ML-r2SCAN gives triclinic SrZr(BO3)2 (No. 1) an effective mass of electrons of 4.3 m_e.

ML-r2SCAN predicts that rhombohedral CdGaAsSe (No. 160) has an effective mass of electrons of 0.064 m_e.

ML-r2SCAN predicts that orthorhombic Ho2Al3Sn2P3Se7 (No. 65) has an effective mass of electrons of 0.40 m_e.

ML-r²SCAN+rVV10 predicts that AgZn2InSe4 (Pc) has an effective mass of electrons of 0.112 m_e.

ML-r2SCAN predicts that orthorhombic AlCuSiRu2O9 (No. 36) has an effective mass of electrons of 3.5 m_e.

ML-r²SCAN+rVV10 gives monoclinic Tl3Y3GeS8 (No. 5) an effective mass of electrons of 0.64 m_e.

ML-r2SCAN predicts that rhombohedral Rb2TlAl3F12 (No. 166) has an effective mass of electrons of 1.97 m_e.

ML-r²SCAN+rVV10 predicts that Bi2Cl3 (C2/m) has an effective mass of electrons of 0.59 m_e.

ML-r²SCAN+rVV10 gives tetragonal SrY2Te4 (No. 122) an effective mass of electrons of 0.67 m_e.

ML-r2SCAN gives rhombohedral Li4CaSb2 (No. 166) an effective mass of electrons of 0.44 m_e.

ML-r²SCAN+U gives triclinic LiNiH9C2O10 (No. 2) an effective mass of electrons of 17.4 m_e.

ML-r2SCAN gives RaGe4O9 (P-6c2) an effective mass of electrons of 0.38 m_e.

ML-r²SCAN+U gives CoScO3 perovskite an effective mass of electrons of 1.68 m_e.

ML-r²SCAN+rVV10 gives tetragonal Cs8La2HBr13 (No. 125) an effective mass of electrons of 13.9 m_e.

ML-r2SCAN predicts that Mg2ZnSe2S (I41/acd) has an effective mass of electrons of 0.245 m_e.

ML-r2SCAN predicts that tetragonal NaLaTe4O10 (No. 133) has an effective mass of electrons of 1.46 m_e.

ML-r2SCAN gives orthorhombic ordered Na0.5Li0.5IrC2N4 (No. 60) an effective mass of electrons of 1.06 m_e.

ML-r²SCAN+U predicts that monoclinic Cu2V3Mn3O16 (No. 8) has an effective mass of electrons of 9.7 m_e.

ML-r2SCAN predicts that Tl2HfW3O12 (C2) has an effective mass of electrons of 3.2 m_e.

ML-r2SCAN gives monoclinic BaInF5 (No. 15) an effective mass of electrons of 0.64 m_e.

ML-r²SCAN+rVV10 gives triclinic C9H7IN2O (No. 2) an effective mass of electrons of 5.3 m_e.

ML-r²SCAN+rVV10 predicts that triclinic Si28H24O4S4 (No. 2) has an effective mass of electrons of 1.07 m_e.

ML-r2SCAN predicts that orthorhombic NaGd2CuS4 (No. 63) has an effective mass of electrons of 0.77 m_e.

ML-r²SCAN+U gives Ni2InAlO5 (C2) an effective mass of electrons of 0.35 m_e.